At the ML-r2SCAN meta-GGA level, HgSn2GeOS3 (Cm) (300 K) shows an isotopically pure lattice thermal conductivity of 0.7 W/(m K). At the ML-r2SCAN meta-GGA level, EuOHCl (P63mc) shows an electronic permittivity of 3.6.